formula  theory  remark  work of separation [J/m²]
cubic Si(111) with a cubic SrTl(111) overlayer, fit 2  ML-r2SCAN+rVV10  this method failed a lab check  2.02